Machine-learning estimates, not calculations

SiC (space group F-43m), Ta migration by the vacancy mechanism, 3C, on Si's site, paired with a vacancy of Si, charge +1 by ML-predicted DFT (r2SCAN) -> migration barrier 5.58 eV
wurtzite BeO (space group P6<sub>3</sub>mc), migration of the zirconium interstitial, doubly positive by surrogate DFT (r2SCAN) -> migration barrier 1.99 eV